Surrogate-model predictions

Task: estimate the ML-predicted HSE06 result for the $\mathrm{Lu_{Hf}}$-$\mathrm{N_{i}}$ associate in polar orthorhombic hafnium dioxide (space group Pca2$_{1}$, #29) (remark: shallow levels aren't counted).
Answer: (0/-) charge transition level above the VBM 2.77 eV